compound  theory  remark  result
amorphous Al17.7Si9.2La6.1Ti5.4O54.8N6.8  ML-HSE06  a learned potential made the glass  predicted bandgap with tail states 3.99 eV
amorphous Si25.4Ta8.5O54.2N11.9  ML-HSE06  a learned potential made the glass  predicted bandgap with tail states 3.63 eV
amorphous silicon-antimony-sulfur (20 at.% Si, 18 at.% Sb and 62 at.% S)  ML-r2SCAN+D3  a learned potential made the glass  predicted bandgap without tail states 2.32 eV
amorphous As89Ti11 oxide  ML-r²SCAN  a learned potential made the glass  predicted bandgap with tail states 3.16 eV